Formula & Symmetry & Functional & Remark & Highest Γ-point phonon frequency [cm⁻¹] \\
\hline
Bi$_{2}$O$_{6}$C$_{4}$ & #12 & ML-r2SCAN+rVV10 & without LO-TO splitting & 1791 \\